compound; space group; theory; result
Ba6PdN2; Pm; ML-DFT-r2SCAN; intraband plasma energy at the r2SCAN level 1.21 eV
Mg5In2Sn; I4/mmm; ML-DFT-r2SCAN; Drude plasma energy ħΩ_p 7.35 eV
B4Rh3; I-43d; ML-DFT-r2SCAN; Drude plasma energy ħΩ_p 4.09 eV
Ir13Te2; P-1; ML-DFT-r2SCAN; Drude plasma energy ħΩ_p 3.25 eV
MgCo2Ga; Fm-3m; ML-DFT-r2SCAN; Drude plasma energy ħΩ_p 3.86 eV
Ba3Mg3Ag2Au; P-62m; ML-DFT-r2SCAN; Drude plasma energy ħΩ_p 3.11 eV
Ag4SF2; P2/m; ML-DFT-r2SCAN; Drude plasma energy ħΩ_p 1.36 eV
TiNb6CdNiRh; Pm-3; ML-DFT-r2SCAN; Drude plasma energy ħΩ_p 2.90 eV
ScSr2Zn2Si2; R-3m; ML-r2SCAN+rVV10; Drude plasma energy ħΩ_p 2.68 eV
AcCuAs2; Amm2; ML-r2SCAN+rVV10; Drude plasma energy ħΩ_p 4.40 eV
Sb4Te2Se; R-3m; ML-r2SCAN+rVV10; Drude plasma energy ħΩ_p 0.72 eV
La8PtIr3Au3; R-3m; ML-DFT-r2SCAN; Drude plasma energy ħΩ_p 2.80 eV
Cd2Rh; Cmcm; ML-DFT-r2SCAN; Drude plasma energy ħΩ_p 4.61 eV
CaY6Zr3O2; Pmm2; ML-DFT-r2SCAN; Drude plasma energy ħΩ_p 1.81 eV
Cr2Si; Pm; ML-DFT-r2SCAN; Drude plasma energy ħΩ_p 1.54 eV
Al12Bi2Te3AsO6; P-4m2; ML-DFT-r2SCAN; Drude plasma energy ħΩ_p 2.80 eV